{"compound": "cesium rubidium calcium antimonide CsRbCa₂Sb₂", "space_group": "P3̄m1", "method": "ML-r2SCAN+rVV10", "hole effective mass [m_0]": 1.43}